Estimates, from a fitted model

# ML-estimated lattice parameter c [Å]; ML-estimated bulk modulus [GPa]
tetragonal Cs₃CoH₅ [I4/mcm]: 8.48 11
hexagonal Gd₂La₃O₇ [P6₃/mmc]: 11.19 120
hexagonal Yb₀.₁₄Ca₀.₈₆Pd₂Al₃ [P6/mmm]: 5.42 110
tetragonal Al₀.₇Co₀.₃Sn₂ [I4/mcm]: 8.90 71
tetragonal CuBi₀.₁₂Pb₀.₈₈TeO [P4/nmm]: 13.84 55
trigonal Sr₃Cd₀.₈Ni₀.₂Ta₂O₉ [P3̄m1]: 8.57 140
Ca3NiBiO6 [R-3c]: 12.90 120
tetragonal Mn₂B₂RhC [I4/mmm]: 9.28 210
tetragonal GdNi₁.₂₉Pt₀.₄₃As₂ [I4/mmm]: 11.01 110
TbGa2ClO4 [P4/mmm]: 7.71 110
hexagonal Ba₃Ta₆Ti₄O₂₃ [P6̄2m]: 10.38 110
Mo5Si0.25B2.75 [I4/mcm]: 8.65 300
tetragonal LaBe₀.₈P₁.₄As₀.₆ [P4/nmm]: 10.74 80
TmCuP2 [P4/nmm]: 10.06 110
tetragonal MnNi₂P₂ [I4/mmm]: 6.64 140
tetragonal Gd₃C₂ [P4/mbm]: 7.87 64
Li6NiO4 [P42/nmc]: 7.20 90
rhombohedral Ho₂Sb₁₇ [R3̄m]: 13.13 46
tetragonal Eu(FeGe)₂ [I4/mmm]: 11.51 69
tetragonal RbHoTa₂O₇ [P4/mmm]: 14.58 90
Ce2Zn3Cu9As7 [P-6]: 4.629 90
trigonal MgSn₂(CN)₆ [P3̄]: 8.59 17
Cs2HfNi3F12 [R-3m]: 15.74 41
trigonal KMnBe₂B₂O₆F [P3̄1c]: 11.02 90
La2DyBrO4 [P4/mmm]: 10.91 76
hexagonal Ir₀.₈₂Re₀.₁₈ [P6₃/mmc]: 4.856 360
CeCu1.42Sn0.58 [P63/mmc]: 6.61 71
SH8I6N2 [P4/mnc]: 9.05 11
rhombohedral Ti₀.₁₂Nb₀.₈₈S₂ [R3m]: 22.09 66
rhombohedral Li₂ZrSeO₆ [R3]: 13.57 120
trigonal CeCuSiAs₂ [P3̄m1]: 9.53 78
tetragonal Zn₀.₃₅Fe₀.₆₅Cu₂GeSe₄ [I4̄2m]: 11.47 65